Surrogate-model predictions

Crystal	Symmetry	Case	Theory	Remark	Result
BeO	P63mc	F migration by the vacancy mechanism, wurtzite, on O's site, paired with a vacancy of O, charge +3	ML-estimated DFT (r2SCAN)	-	migration barrier 1.84 eV
monoclinic ZrO2	-	gallium-selenium pair (Ga_Zr–Se_O)	ML-predicted hybrid DFT (HSE06)	shallow levels aren't counted	charge-state transition level (5+/3+) referenced to the VBM 0.58 eV